These calculated values have been blurred a little, so none is exact

At the approximate HSE06 level, Ni(i)^0 in bulk 2H-WS2 shows a migration enthalpy (within the (0 0 1) plane) of 1.2 eV.
At the approximate r2SCAN level, Ru_int(+1) in SrTiO3 (tetragonal, unpaired electrons: 1) (remark: The search reached its limit of time before it had tried every likely hop, so a lower path is likelier than usual; The lowest form's or the saddle's largest moves, in the smaller cell and then in HSE06, add up to over 0.8 Å, so HSE06's value is less sure) shows a migration barrier (in all three dimensions) of 1.81 eV.